* CaCd<sub>5</sub>O<sub>6</sub>(001) slab [No. 12]: ML-r²SCAN IP 5.0 eV